# Learned estimates of DFT results for possibly hypothetical materials

ML-r2SCAN+rVV10 with HSE06 band edges predicts that F-43m ZnS(111)A on Pca21 PtGeSe(010) has a conduction band offset (film relative to the substrate) of 1.64 eV.